Surrogate-model predictions

## Zn(0001) (P6_3/mmc)/VRh3(111) (Pm-3m) junction
surrogate r2SCAN+rVV10 results
work of separation: 3.82 J/m²

## ScAs(100) (Fm-3m)/As(0001) (R-3m) junction
surrogate r2SCAN+rVV10 results
work of separation: 0.53 J/m²

## TiSe(10-10) (P6_3/mmc)/Pd2Ge(10-10) (P-62m) junction
surrogate r2SCAN+rVV10 results
work of separation: 2.02 J/m²

## Ti2C(100) (Fd-3m)/TiTc(110) (Pm-3m) junction
surrogate r2SCAN+rVV10 results
work of separation: 4.1 J/m²

## I41/amd ThSiO4(100) on R-3m LiRhO2(0001)
surrogate r2SCAN+rVV10 results
work of separation: 0.83 J/m²

## Mo2N(001) (I4_1/amd)/Y2BiO2(001) (I4/mmm) junction
surrogate r2SCAN+rVV10 results
work of separation: 2.22 J/m²

## LaAlO3(10-14) (R-3c)/NaBr(110) (Fm-3m) junction
surrogate r2SCAN+rVV10 results
work of separation: 0.54 J/m²

## VN(100) (Fm-3m)/ZrRu(100) (Pm-3m) junction
surrogate r2SCAN+rVV10 results
work of separation: 3.43 J/m²

## TiSe2(0001) (P-3m1)/Er2O2Se(0001) (P-3m1) junction
surrogate r2SCAN+rVV10 results
remark: this method failed a lab check: work of separation
work of separation: 0.37 J/m²

## BeO(10-10) (P6_3mc)/Ca4Sb2O(001) (I4/mmm) junction
surrogate r2SCAN+rVV10 results
work of separation: 0.59 J/m²

## V(100) (Im-3m)/YZn(100) (Pm-3m) junction
surrogate r2SCAN+rVV10 results
work of separation: 3.26 J/m²

## Pnma SrSnO3(010) on R-3m CuGaO2(01-12)
surrogate r2SCAN+rVV10 results
work of separation: 2 J/m²